{"formula": "Mg8CuIn2", "sg": "P4/mmm", "xc": "ML-r²SCAN", "absorptive part of the interband relative permittivity at 1 eV": 51.1}
{"formula": "PoPd₂O₆", "sg": "Cm", "xc": "ML-r²SCAN", "maximum piezoelectric energy-harvesting figure of merit (FOM) [GPa]": 6.53}
{"formula": "TiCuAs", "sg": "P6₃mc", "case": "neutral missing Cu atom, Cu-rich", "xc": "ML-r²SCAN", "change in total magnetization [Bohr magnetons]": 0.00}
{"formula": "Sr2Ni3PtSb4", "sg": "Cm", "xc": "ML-r²SCAN", "real part of the relative permittivity at 633 nm": -1.8}
{"formula": "La₆PtTe₅", "sg": "C2/m", "xc": "ML-r2SCAN+rVV10", "figure of merit ρ0λ [×10⁻¹⁶ Ω m²]": 70}
{"formula": "CsGd₂Ru₈Si₄As₄", "sg": "P4/mmm", "xc": "ML-r²SCAN", "energy of cohesion [eV per atom]": 5.46}
{"formula": "Zr₅Sb₃As", "sg": "P6₃/mcm", "xc": "ML-r²SCAN", "vibrational free energy at 100 K [meV atom⁻¹]": 22.5}
{"formula": "Lu2CoZrN4", "sg": "C2/m", "xc": "ML-r²SCAN", "energy advantage of parallel spin alignment over the best alternative arrangement [meV per magnetic atom]": -23}